| compound | space group | theory | sub-gap reflectivity R |
|---|---|---|---|
| C14H8Cl4N2OS | P-1 | ML-HSE06 | 0.077 |
| TiNa2OS2 | P21/c | ML-r2SCAN | 0.105 |